Surrogate-model predictions

We ran ML-predicted HSE06 on a complex of Ag substituting for Zn and Mo at a Zn site in wurtzite ZnO [P63mc] and found that its binding energy (positive if they attract) (Ag_Zn(-1) + Mo_Zn(+2) → Ag_Zn–Mo_Zn(+1)) is 1.05 eV.

When interstitially diffusing Cr with charge +2 in diamond is calculated with ML-r2SCAN, the energy barrier for diffusion (excluding formation) is 2.33 eV.